The numbers that follow are not calculations or measurements: all are machine-learned estimates of what the specified method would give. Some random noise has been added.

For the pair dissociation energy (energy needed to split the neutral pair into isolated neutral defects) for O at an interstitial site adjacent to N occupying one O site in InGaZnO4, the ML-HSE06 value is 0.82 eV.
The ML-r2SCAN+rVV10 prediction for the separation energy per unit area (after relaxation, impurity kept on the side that minimizes the energy) of the Ir(111)/Si3N4(0001) (α-silicon nitride structure) boundary decorated with 0.11 ML of S (remark: this method failed its lab check) is about 1.3 J/m2.
The ML-HSE06 value of the pair binding strength (energy by which the neutral pair lies below its separate neutral constituents) for a pair of adjacent defects in hafnon, HfSiO4 comprising a single Sr atom replacing Hf and a single O vacancy is about 6.99 eV.
For the interface between Cu(111) and Ti-ended Ti5Si3(10-11) (Mn5Si3 structure) containing an amount of Ti equivalent to 0.14 ML (remark: not checked against measurements), we find the ML-r2SCAN relaxed work of adhesion to be about 3.3 J/m2.
With the ML-r2SCAN functional, the energy of segregation (dopant at the optimal interface site minus dopant in the semiconductor) for an interface between TaGe2 and Si(110) containing Te on a host lattice site (remark: an idealized interface) works out to -2.4 eV.
Within ML-r2SCAN+rVV10, the film-substrate work of separation (including relaxation, with the impurity remaining on the surface where it is more stable) for Au(111) on rock salt-type VC(001) with 11.7 S atoms per square nanometre trapped beneath the film (remark: this method has passed no lab check, and failed one on pairs that react) comes to 0.41 J/m².
For the neutral binding energy (referenced to the two isolated neutral defects, positive if pairing is favoured) for W at a site normally held by Si and a substitutional Sb atom side by side in Si, the ML-HSE06 value is 0.9 eV.
For the pair binding energy of the Hf-on-Ge substitution in the first coordination shell of the Na interstitial in germanium (remark: all defects neutral), ML-HSE06 yields 0.9 eV.
The ML-HSE06 result for the binding energy (drop in energy from two distant neutral defects to one neutral pair) of the nearest-neighbour pair of the Ca-on-Cu substitution and one Mo atom in place of a host Cu atom in cuprite Cu2O is 0.6 eV.
For the work of separation after relaxation for the Au(111)/pseudobrookite-type Ta3N5(011) stack with 4.5 atoms/nm² of Zr between the layers (remark: not checked against measurements), the ML-r2SCAN value is 1.5 J/m².
Turning to Ag(001) on V-ended SrVO3(001) (cubic perovskite structure) with a sheet density of 5.5e14 Cl atoms per cm² between them (remark: this method has passed no lab check, and failed one on pairs that react), the ML-r2SCAN+rVV10 relaxed separation work (lower of the values for leaving the impurity on the film or on the substrate) amounts to 0.92 J/m².
Entry for Os(0001) bonded to rutile-type TiO2(100) with 11.8 atoms of S per square nanometre in between (remark: this method failed a lab check: a work of adhesion's change between two substrates): ML-r2SCAN+rVV10 work of separation = about 0.41 J/m2.
If ML-r2SCAN is used for the S interstitial at the interface between HfZn2 and Si(110) (remark: an idealized interface), the resulting best-site segregation energy (interface minus semiconductor interior) is -3.6 eV.
In the ML-r2SCAN description of an interface holding Cr impurities at 1.2e15 cm⁻² between La(001) and anti-CdI2-type Nb2C(01-11) (remark: not checked against measurements), the relaxed work of adhesion is 2.97 J/m2.
Question: For Os(0001) deposited over S impurities at 1.0e15 cm⁻² on fluorite-type CaF2(111) (remark: this method failed a lab check: a work of adhesion's change between two substrates), what is the relaxed separation work in ML-r2SCAN+rVV10? Answer: 0.4 J/m².
Here the trapping energy (energy released when the neutral cluster binds one more neutral interstitial) for a single Na interstitial added to a vacancy decorated with three Mg on adjacent substitutional sites in silicon is given by ML-HSE06 as 1.9 eV.
For a pair of adjacent defects in wurtzite AlN comprising the Ta_i defect and one Ga atom in place of a host Al atom, the binding energy (neutral pair relative to its separate neutral parts, positive if bound) at the ML-HSE06 level of theory is 1.16 eV.
Entry for one B atom in an interstitial position next to a single O interstitial in zircon, ZrSiO4: ML-HSE06 defect binding energy (pair and separate parts all uncharged, positive means bound) = 5.4 eV.
